Estimated by a model fitted to DFT

* VRh₃(110) covered by ScSb(100): estimated r²SCAN+rVV10 interfacial work of separation 2.9 J m⁻²
* Cmcm ScGe(010) on Fm-3m PtSn2(110): estimated r²SCAN+rVV10 interfacial work of separation 1.61 J m⁻²
* V(110)/RuSi(110): estimated r²SCAN+rVV10 (remark: this method has passed no lab check, and failed one on pairs that react) interfacial work of separation 4.65 J m⁻²
* hexagonal CdSe(112̄0) covered by NbB(010): estimated r²SCAN+rVV10 (remark: this method failed a lab check: work of separation) interfacial work of separation 2.14 J m⁻²